| crystal | space group | method | 450 nm reflectance [%] |
|---|---|---|---|
| La2PtAl3 | R-3m, no. 166 | ML-DFT-r2SCAN | 58.6 |
| ordered Mg1.5Cd1.5IrPt2 | Cmcm, no. 63 | ML-DFT-r2SCAN | 55.3 |
| Ag3Cr3S8 | R-3m | ML-DFT-r2SCAN | 31.8 |
| Zn9Co10Cu2Ir3 | Fmm2 | ML-DFT-r2SCAN | 56.0 |
| Co3PtGe2 | P-3m1, no. 164 | ML-DFT-r2SCAN | 46.4 |
| La2Mg3NiP4 | P-4m2 | ML-DFT-r2SCAN | 36.3 |
| LaCu2Sb2 | P4/nmm, no. 129 | ML-DFT-r2SCAN | 53.5 |
| Mn2Pd6PtAu7 | Pm | ML-DFT-r2SCAN | 53.8 |
| NiCuSc6 | P4/mmm, no. 123 | ML-DFT-r2SCAN | 44.0 |
| Lu2Ga | P63/mmc | ML-DFT-r2SCAN | 44.1 |
| Ca3Zn22Cu11 | I41/amd, no. 141 | ML-DFT-r2SCAN | 65.0 |
| Pu2Tl4Ni3H3Pd15 | P4/mmm | ML-DFT-r2SCAN | 53.6 |
| La5MoRu4 | P4/mmm, no. 123 | ML-DFT-r2SCAN | 52.3 |
| Y4SbPTe2 | P2/m, no. 10 | ML-r²SCAN+rVV10 | 30.8 |
| TiFeSr6 | P4/mmm | ML-DFT-r2SCAN | 51.7 |
| Ca9Br5Ni4 | P4/mmm | ML-DFT-r2SCAN | 33.4 |
| Hf3VC3 | Cmcm | ML-DFT-r2SCAN | 42.6 |
| CrPd5 | P321, no. 150 | ML-DFT-r2SCAN | 58.0 |
| WMo3Re4 | Pm | ML-DFT-r2SCAN | 57.7 |
| CoPtCu | P4/nmm, no. 129 | ML-DFT-r2SCAN | 61.4 |
| ScTi2B6 | P6/mmm, no. 191 | ML-DFT-r2SCAN | 48.3 |
| AuZr2In | P4/mmm, no. 123 | ML-DFT-r2SCAN | 43.7 |
| WRuPd | Cmcm, no. 63 | ML-DFT-r2SCAN | 61.1 |
| Ta4SBi | Cmmm | ML-DFT-r2SCAN | 50.0 |